Estimated by a model fitted to DFT

Compound & Functional & Remark & Work of separation (WoS) [J m-2] \\
\hline
nickel(111)/molybdenum monoboride (110) interface & estimated r2SCAN+rVV10 & this method has passed no lab check, and failed one on pairs that react & 4.3 \\